Machine-learning estimates, not calculations

Task: estimate the ML-hybrid DFT (HSE06) result for the fluorine-yttrium pair (F_O–Y_Zr) in zircon (ZrSiO4).
Answer: association energy (E_F = E_v + E_g/2, positive = bound) 0.6 eV

Task: estimate the ML-estimated hybrid DFT (HSE06) result for the indium-vacancy pair (In_Ga–Va_P) in GaP (gallium monophosphide).
Answer: association energy (In_Ga⁰ + Va_P⁺¹ -> (In_Ga-Va_P)⁺¹, positive = bound) 0.67 eV

Task: estimate the ML-predicted hybrid DFT (HSE06) result for the selenium-nickel pair (Se_N–Ni_i) in AlN (aluminium nitride).
Answer: association energy (Se_N⁺¹ + Ni_i⁺² -> (Se_N-Ni_i)⁺³, positive = bound) -0.99 eV

Task: estimate the ML-predicted hybrid DFT (HSE06) result for the sulfur-fluorine pair (S_O–F_i) in α-quartz silicon(IV) oxide (space group P3_221).
Answer: association energy (S_O⁺¹ + F_i⁰ -> (S_O-F_i)⁺¹, positive = bound) 3.21 eV

Q: What does surrogate hybrid DFT (HSE06) give for Ti on Si's site next to Zr on Si's site in Si2N2O (space group Cmc21)?
A: The association energy (E_F = E_v + E_g/2, positive = bound) is 0.22 eV.

Q: What does ML-estimated hybrid DFT (HSE06) give for the scandium-tungsten pair (Sc_Al–W_Al) in α-aluminum(III) oxide (space group R-3c)?
A: The association energy (Sc_Al⁰ + W_Al⁻³ -> (Sc_Al-W_Al)⁻³, positive = bound) is 0.86 eV.

Q: What does ML-hybrid DFT (HSE06) give for the calcium-lanthanum pair (Ca_In–La_Ga) in InGaZnO4 (indium gallium zinc oxide) (space group P2/m) (compositionally ordered alloy)?
A: The association energy (neutral pair from neutral constituents, positive = bound) is 0.3 eV.

Task: estimate the ML-estimated hybrid DFT (HSE06) result for the silver-cobalt pair (Ag_Si–Co_i) in Si (elemental silicon).
Answer: association energy (Ag_Si⁻¹ + Co_i⁰ -> (Ag_Si-Co_i)⁻¹, positive = bound) 1.39 eV

Q: What does ML-predicted hybrid DFT (HSE06) give for Mn on Si's site next to Ta on Si's site in beta-Si3N4 (space group P63/m)?
A: The association energy (neutral pair from neutral constituents, positive = bound) is 2.85 eV.

Q: What does estimated hybrid DFT (HSE06) give for the calcium-rhenium pair (Ca_Mo–Re_Mo) in 2H-moly disulfide (space group P6_3/mmc)?
A: The association energy (neutral pair from neutral constituents, positive = bound) is 1.51 eV.

Task: estimate the surrogate hybrid DFT (HSE06) result for the phosphorus-sodium pair (P_Ga–Na_i) in beta-gallium sesquioxide.
Answer: association energy (neutral pair from neutral constituents, positive = bound) 0.38 eV

Q: What does estimated hybrid DFT (HSE06) give for the silver-rhenium pair (Ag_Hf–Re_Hf) in HfSiO4 (hafnium(IV) silicate) (space group I4_1/amd)?
A: The association energy (neutral pair from neutral constituents, positive = bound) is 6.28 eV.

Q: What does surrogate hybrid DFT (HSE06) give for the selenium-titanium pair (Se_As–Ti_Ga) in GaAs (gallium monoarsenide)?
A: The association energy (Se_As⁺¹ + Ti_Ga⁺¹ -> (Se_As-Ti_Ga)⁺², positive = bound) is -0.37 eV.

Task: estimate the surrogate hybrid DFT (HSE06) result for the tantalum-hydrogen pair (Ta_Be–H_i) in bromellite (beryllium monoxide).
Answer: association energy (E_F = E_v + E_g/2, positive = bound) 0.93 eV

Q: What does ML-predicted hybrid DFT (HSE06) give for the fluorine-nitrogen pair (F_i–N_i) in m-zirconium(IV) oxide?
A: The association energy (F_i⁻¹ + N_i⁻² -> (F_i-N_i)⁻³, positive = bound) is -0.08 eV.

Task: estimate the ML-hybrid DFT (HSE06) result for the nitrogen-sodium pair (N_O–Na_Hf) in ferroelectric orthorhombic hafnium(IV) oxide.
Answer: association energy (N_O⁺² + Na_Hf⁻¹ -> (N_O-Na_Hf)⁺¹, positive = bound) 3.26 eV

Q: What does surrogate hybrid DFT (HSE06) give for the aluminum-chlorine pair (Al_Sr–Cl_i) in antiferrodistortive strontium titanium trioxide?
A: The association energy (neutral pair from neutral constituents, positive = bound) is 1.3 eV.

Q: What does ML-hybrid DFT (HSE06) give for the nitrogen-silicon pair (N_P–Si_P) in InP (indium monophosphide)?
A: The association energy (neutral pair from neutral constituents, positive = bound) is 0.08 eV.

Q: What does ML-estimated hybrid DFT (HSE06) give for the cadmium-yttrium pair (Cd_Ga–Y_Ga) in GaN (gallium mononitride)?
A: The association energy (Cd_Ga⁺¹ + Y_Ga⁰ -> (Cd_Ga-Y_Ga)⁺¹, positive = bound) is 0.05 eV.

Task: estimate the estimated hybrid DFT (HSE06) result for the titanium-sodium pair (Ti_Zr–Na_i) in HfZrO4 (hafnium zirconate) (space group Pc) (compositionally ordered alloy).
Answer: association energy (Ti_Zr⁰ + Na_i⁺¹ -> (Ti_Zr-Na_i)⁺¹, positive = bound) 0.32 eV

Task: estimate the ML-hybrid DFT (HSE06) result for the selenium-zirconium pair (Se_O–Zr_In) in c-diindium trioxide.
Answer: association energy (Se_O⁺⁶ + Zr_In⁺¹ -> (Se_O-Zr_In)⁺⁷, positive = bound) -1.62 eV

Q: What does surrogate hybrid DFT (HSE06) give for the cobalt-zinc pair (Co_Ge–Zn_Ge) in Ge (germanium)?
A: The association energy (neutral pair from neutral constituents, positive = bound) is 0.57 eV.

Task: estimate the ML-estimated hybrid DFT (HSE06) result for the niobium-beryllium pair (Nb_Ti–Be_i) in rutile titanium(IV) oxide.
Answer: association energy (Nb_Ti⁰ + Be_i⁺¹ -> (Nb_Ti-Be_i)⁺¹, positive = bound) 0.04 eV

Task: estimate the estimated hybrid DFT (HSE06) result for the lanthanum-chromium pair (La_W–Cr_i) in tungstenite (tungsten(IV) sulfide) (space group P6_3/mmc).
Answer: association energy (La_W⁻¹ + Cr_i⁺² -> (La_W-Cr_i)⁺¹, positive = bound) 1.34 eV